Estimates, from a fitted model

# ML-estimated work function [electron-volts]
RbSnCl3, 4.63
Nb5B6, 4.06
BaAs6, 4.07
Pt3S2F2, 5.48
Ge0.9Sn0.1Se2, 5.30
NaP3, 4.45
ZrS1.6Se0.4, 5.29
Ta2GeTe4, 4.47
RbLiZnO2, 3.47
CaMg6, 3.38
Eu0.35Sr2.65Mn2O7, 4.40
La0.48Sr0.52B6, 2.63
Eu2Zn26Ni3, 4.24
CoC2, 4.81
CeB5.5765Ni0.2935, 3.01
Si3Cd7, 4.26